Machine-learning estimates, not calculations

According to ML-predicted r2SCAN+rVV10, Al(110)/YSi(010) has a work of separation per unit area of 2.1 J/m2.
At the ML-predicted r2SCAN+rVV10 level, F-43m ZnTe(100) on Pm-3m CsAu(100) shows a work of separation per unit area of 1.2 J/m2.
At the ML-predicted r2SCAN+rVV10 level, La(001) on SiO2(100) (rutile structure) (remark: this method failed a lab check: a work of adhesion's change between two substrates) shows an interface separation energy of 0.8 J/m2.
According to ML-predicted r2SCAN+rVV10, Fm-3m ThN(111) on I4/mcm Nb5Ge3(101) has a work of separation per unit area of 3.2 J/m2.
According to ML-predicted r2SCAN+rVV10, HfC(100)/Zr3Te(110) has a work of separation per unit area of 3 J/m2.
According to ML-predicted r2SCAN+rVV10, Ru2Si(001)/NdZn(100) has a work of separation per unit area of 3.7 J/m2.
At the ML-predicted r2SCAN+rVV10 level, Al(001) on In2O3(110) (bixbyite structure) (remark: this method failed a lab check: a work of adhesion's change between two substrates) shows an interface separation energy of 2.2 J/m2.
According to ML-predicted r2SCAN+rVV10, Al4C3(0001)/ZnCl2(110) has a work of separation per unit area of 0.5 J/m2.